Machine-learning estimates, not calculations

Task: estimate the estimated r2SCAN+rVV10 result for I41/amd YSi2(103) on R-3m TlBiTe2(0001) (remark: this method failed a lab check: work of separation).
Answer: work of separation 0.42 J/m²

Task: estimate the estimated r2SCAN+rVV10 result for an orthorhombic Cu2SnTe3(010)/hexagonal Ti5Si3(10-10) junction.
Answer: work of separation 2.18 J/m²

Task: estimate the estimated r2SCAN+rVV10 result for a fcc Al(100)/B2 TiRe(111) junction.
Answer: work of separation 4.87 J/m²

Task: estimate the estimated r2SCAN+rVV10 result for a cubic InAs(111)A/cubic PbSe(111) junction.
Answer: work of separation 0.68 J/m²

Task: estimate the estimated r2SCAN+rVV10 result for Pnma LaRhO3(001) on Fm-3m KBr(110).
Answer: work of separation 0.66 J/m²

Task: estimate the estimated r2SCAN+rVV10 result for Ni(111)/Sc-ended ScB2(0001) (aluminium diboride type) (remark: this method has passed no lab check, and failed one on pairs that react).
Answer: work of separation 4.52 J/m²

Task: estimate the estimated r2SCAN+rVV10 result for an AuCu3-type TmIn3(110)/rhombohedral Sb2TeSe2(0001) junction (remark: this method failed a lab check: work of separation).
Answer: work of separation 0.99 J/m²

Task: estimate the estimated r2SCAN+rVV10 result for I-42m V3S(101) on I4/mcm V5Si3(101).
Answer: work of separation 4.82 J/m²